Calculated results with some random noise added

[approximate DFT-HSE06] HfO2 in Pca2_1, no. 29, complex formed by scandium at the hafnium position and magnesium at the hafnium position (remark: the host may rearrange around Mg_Hf(+1)): binding energy (positive if they attract) (Mg_Hf(+1) + Sc_Hf(-1) → Mg_Hf–Sc_Hf(0)) = 1.13 eV